Compound & Symmetry & Case & Functional & Remark & Result \\
\hline
BaPbBi4Nb4O18 & Amm2 & neutral Pb vacancy, Pb-rich & ML-r2SCAN meta-GGA & - & defect formation energy 5.3 eV \\
monoclinic SnS3 & P21/m, monoclinic & hydrogen incorporated on the sulfur sublattice & ML-HSE06 hybrid DFT & further charges may be stable & transition level above valence band (+1/0) 0.4 eV \\
Zr3PbB5 & P-6m2 & - & ML-r2SCAN meta-GGA & - & shear modulus 105 GPa \\
orthorhombic Sr2MnFeO5 & Pnma, orthorhombic & at 300 K & ML-r2SCAN+U & - & isotopically pure lattice thermal conductivity 4 W/(m K) \\
tetragonal TaOs2 & I41/amd, tetragonal & (001) surface plane & ML-r2SCAN meta-GGA & - & work function 4.5 eV \\
NiGe(001)/CuBSe2(101) interface & - & - & ML-r2SCAN+rVV10 with HSE06 band edges & this method failed a lab check & electron barrier 1.7 eV \\
NbCaTe4 & P4/nbm & (112) surface & ML-r2SCAN meta-GGA & - & surface energy 0.3 J/m² \\
In0.375Al0.625Sb/In0.25Ga0.75As on In0.125Al0.875Sb(001) & - & - & ML-HSE06 with spin–orbit coupling & this method failed a lab check & hole barrier from the first layer into the second 0.0 eV \\
trigonal MgZn2P2 & P-3m1, trigonal & - & ML-HSE06 hybrid DFT & - & estimated band gap 1.4 eV \\
I4/mmm BaO2(001) on Fd-3m Si(110), fit 2 & - & - & ML-r2SCAN+rVV10 with HSE06 band edges & - & valence offset (film less substrate) -0.6 eV \\
monoclinic C13H13ClO5 & C2, monoclinic & - & ML-HSE06 hybrid DFT & - & electronic permittivity 2.7 \\
hexagonal Hf3ZnC2 & P63/mmc, hexagonal & - & ML-r2SCAN meta-GGA & - & resistivity at 300 K 32 μΩ cm \\
trigonal LuSnSbO6 & P312, trigonal & - & ML-r2SCAN meta-GGA & - & mean electron mass 0.4 electron masses \\
non-crystalline Al0.6Te0.19Si0.16La0.05OxNy (N/(N+O) = 0.22) & - & - & ML-r2SCAN+rVV10 & a learned potential made the glass & formation energy -2.4 eV/atom \\
Ca4Te3S & P2/c & - & ML-r2SCAN+rVV10 & - & hole mass 0.6 m_e \\
CoAsP & P21/c & C on As's site & ML-r2SCAN with HSE06 band edges & further charges may be stable & transition level above valence band (0/-1) 0.1 eV \\
tetragonal ScNi2Si & P4/mmm, tetragonal & - & ML-r2SCAN meta-GGA & - & plasma frequency 4.5 eV \\
Cd(0001)–V-terminated SrVO3(001) (cubic perovskite structure) interface & - & - & ML-r2SCAN+rVV10 & this method failed a lab check & work of separation 0.7 J/m² \\
tetragonal La2Rh3PdGe4 & P-4m2, tetragonal & - & ML-HSE06 hybrid DFT & - & estimated band gap 0.0 eV \\
orthorhombic CaRu2O5 & Immm, orthorhombic & - & ML-r2SCAN meta-GGA & - & bulk modulus 150 GPa \\
orthorhombic CsHgSb & Pbca, orthorhombic & cesium antisite on the mercury site, in the growth that favours it most & ML-r2SCAN with HSE06 band edges & further charges may be stable & formation energy with Fermi level in mid gap 1.4 eV \\
monoclinic ZrCu & P21/m, monoclinic & (011) surface plane & ML-r2SCAN meta-GGA & - & work function 3.7 eV \\
monoclinic CoGaO3 & C2/m, monoclinic & - & ML-HSE06, on the structure from r2SCANh & - & electronic permittivity in HSE06 4.6 \\
amorphous Fe85Ga15 oxide & - & - & ML-r2SCAN+rVV10 & a learned potential made the glass & Young's modulus 104 GPa \\